ML-HSE06 with spin–orbit coupling predicts that Al0.4375Ga0.5625Sb/In0.1875Al0.8125As0.25Sb0.75 on InAs(001) (remark: this method failed a lab check) has a barrier height for electrons going from Al0.4375Ga0.5625Sb to In0.1875Al0.8125As0.25Sb0.75 of 0.04 eV.

ML-DFT-r2SCAN gives orthorhombic In6MgMo2 (space group Immm, no. 71) a room-temperature resistivity of 65 μΩ·cm.

ML-r²SCAN+U gives LaCr3O6 (space group Cmcm) an electron effective mass of 3.3 m₀.

ML-r²SCAN with HSE06 band edges gives an Al-on-Zn substitution (AlZn) in tetragonal Cu2ZnGeSe4 (space group I-42m, no. 121) (remark: further charges may be stable) a charge-state transition level (+/0) referenced to the VBM of 0.81 eV.

ML-DFT-r2SCAN gives orthorhombic K2PtS2 (space group Immm, no. 71) a shear modulus μ of 21.2 GPa.

ML-r²SCAN+rVV10 predicts that rhombohedral Zr2BS (space group R-3m, no. 166) has an estimated energy band gap of 0.00 eV.

ML-DFT-PBEsol gives cubic MgIrCuZn(221) surface (space group F-43m, no. 216) a γ_surf of 1.58 J/m^2.

ML-DFT (LDA) predicts that SrGaIrO5 (space group C2/c) has a bulk elastic modulus of 138 GPa.

an ML model of the study of adsorption in HSE06 (starting from r²SCAN's structures) predicts that rhombohedral ThTaC2(01-15) surface (space group R-3m, no. 166) has an E_ads(Cl) from HSE06 of -2.49 eV.

ML-DFT-HSE06 gives AgRuF6 (space group R-3) a high-frequency relative permittivity of 3.38.

ML-DFT-r2SCAN predicts that HfRh3 on 6H-SiC(0001) has an energy per unit interface area of 0.90 J/m^2.

ML-r²SCAN, quasi-harmonic to first order gives tetragonal LaScAu (space group P4/nmm, no. 129) a mean linear thermal expansion coefficient at 300 K from r2SCAN of 10.3 ×10⁻⁶ K⁻¹.

ML-r²SCAN with HSE06's shift gives amorphous Al52Mg25P16Se7 oxide (remark: a learned potential made the glass; this method failed a lab check) an estimated optical band gap Eg from the Tauc plot of 5.37 eV.

ML-DFT-r2SCAN predicts that the (21-30) surface of Ca2Au3Mg4 (space group P-62m) has a γ_surf of 0.86 J/m^2.

ML-r²SCAN+rVV10 predicts that the Ru(0001)/B-terminated VB2(0001) (aluminium diboride type) interface (remark: this method failed a lab check) has a work of separation of 5.00 J/m^2.

ML-r²SCAN+U predicts that orthorhombic SrTi2O5(310) surface (space group Pbcn, no. 60) (from the bulk band edges) has an ionization potential (IP) of 6.89 eV.